Properties predicted by machine learning (not calculations):

Calculations on ZnSe (100) (F-43m) with a SrBi2Ta2O9 (100) (Cmc2_1) overlayer, coincidence cell 2 with ML-r2SCAN+rVV10 with HSE06 band edges yield a valence offset (film less substrate) of -2.21 eV.
Calculations on Zn2Ag3Ca (space group Cm) with ML-r2SCAN yield a plasma frequency of 5.61 eV.
With an ML model of a learned potential, we obtain for non-crystalline Ga8Ge10S82 (at.%) a density of 2.31 g/cm³.
With ML-r2SCAN, we obtain for the (111) surface plane of Ru6AgCd3Hf4 (space group Pmm2) a surface energy of 1.97 J/m2.
Calculations on YAsO4 (space group I41/amd) with ML-r2SCAN, quasi-harmonic to first order yield a mean linear thermal expansion at 300 K by r2SCAN of 3.7 10⁻⁶/K.
Calculations on CdHgMg2S4 (space group Pc) (temp. 300 K) with ML-r2SCAN+rVV10 yield an isotopically pure lattice thermal conductivity of 2.06 W/(m K).
Calculations on Pt3Cu deposited on a-HfO2, with 2 interfacial O atoms per nm² with ML-r2SCAN (remark: a learned potential made the glass; this method failed a lab check) yield an effective work function of 5.43 eV.
With ML-r2SCAN+U and HSE06, we obtain for CrAlGa2O6 (space group R3) a static dielectric constant of 12.0.
With ML-r2SCAN, we obtain for amorphous SiO2/HfO2 with an oxide layer of 75% Ag and 25% Tc (remark: a learned potential made the glass; this method failed a lab check; the HfO2 is largely crystalline) a threshold shift of -0.767 V.
Calculations on Mn3Zn2O8 (space group C2/m) with ML-r2SCAN+U yield a hole mass of 3.2 m_e.
Calculations on the (21-30) surface plane of Mg2Co3Lu (space group P6/mmm) with ML-PBEsol yield a work function of 3.58 eV.
Calculations on non-crystalline Si0.5Al0.35Ca0.15O0.838N0.558 with ML-r2SCAN (remark: a learned potential made the glass) yield a static dielectric constant of 8.7.
With ML-r2SCAN+rVV10 with HSE06 band edges, we obtain for a Pd (111)/B2O3 (01−11) stack an electron barrier of 3.77 eV.
With ML-r2SCAN, we obtain for a neutral Mn vacancy in Mg6MnSe8 (space group Fm-3m) (Mn-rich) a formation energy of 4.84 eV.
With ML-r2SCAN with HSE06 band edges, we obtain for a fluorine vacancy in Al2BaAs2O6F2 (space group I4_1/amd) (remark: further charges may be stable) a transition level above valence band (0/-1) of 4.79 eV.
Calculations on P-3m1 Pr2O2Se(01-11) on P63/mmc PtSn(10-10) with ML-r2SCAN+rVV10 (remark: this method failed a lab check) yield a work of separation of 0.72 J/m².
Calculations on non-crystalline (SiO2)0.87(ZnO)0.08(ZrO2)0.05 with ML-r2SCAN (remark: a learned potential made the glass) yield a static dielectric constant of 4.53.
Calculations on an oxygen-on-fluorine antisite defect in W12La9Cl2O48F (space group Fmm2) (optimal growth conditions for forming the defect) with ML-r2SCAN with HSE06 band edges (remark: further charges may be stable) yield a formation energy with Fermi level in mid gap of 0.47 eV.
With ML-HSE06, we obtain for non-crystalline (SiO2)0.724(SrO)0.195(Al2O3)0.081 (remark: a learned potential made the glass) a predicted gap with tail states of 5.54 eV.
With ML-r2SCAN, we obtain for Ho2CsTe3 (space group P-3m1) a plasma frequency of 2.70 eV.
Calculations on WSe2 monolayer supported on RuO2 (110) with ML-r2SCAN+rVV10 with HSE06 band edges (remark: this method failed a lab check) yield an electron barrier of 1.63 eV.
Calculations on Cs6Mg2Zr4NbSe14 (space group P-1) with ML-r2SCAN+rVV10 yield a predicted band gap of 0.39 eV.
With ML-r2SCAN, we obtain for the (101) surface plane of ZrAlLiSe4 (space group I-4) a surface energy of 0.37 J/m2.
With ML-r2SCAN, we obtain for the (12-1) surface plane of B2S3 (space group P2_1/c) a surface energy of 0.10 J/m2.
Calculations on a Ta (110)/WO3 (001) stack with ML-r2SCAN+rVV10 with HSE06 band edges yield an electron barrier of -0.04 eV.
With ML-r2SCAN, we obtain for Sc17Mg7As6S3 (space group C2) a formation energy of -0.95 eV/atom.
Calculations on Y2ScIr3 (space group Cm) with ML-r2SCAN yield a mean linear thermal expansion at 300 K of 8.6 ppm/K.
With ML-r2SCAN+rVV10, we obtain for BiLaCs3SbSe4S3 (space group P2/m) an electron effective mass of 0.46 m_e.
Calculations on MgCaBa (space group Imma) with ML-r2SCAN (remark: without LO-TO splitting) yield a highest zone-center phonon of 191 cm-1.
With ML-r2SCAN+rVV10, we obtain for P42/mnm TiO2(101) on R-3m RbNdSe2(0001) (remark: this method failed a lab check) a work of separation of 0.33 J/m².
With ML-r2SCAN+rVV10 with HSE06 band edges, we obtain for SrIn2O4 (101) (Pnma) with a ZrO2 (001) (P4_2/nmc) overlayer a valence offset (film less substrate) of -0.49 eV.
With ML-r2SCAN+rVV10, we obtain for a neutral dysprosium vacancy in YDy2K3Te6 (space group C2/m) (Dy-rich) a formation energy of 7.40 eV.